Task: estimate the ML-HSE result for Na3MnH5 (Cmcm).
Answer: high-frequency dielectric constant ε∞ 3.41

Task: estimate the ML-r²SCAN result for Ba(OH)2·3H2O (Pnma) (at 300 K).
Answer: lattice thermal conductivity without isotope scattering 1.71 W/m-K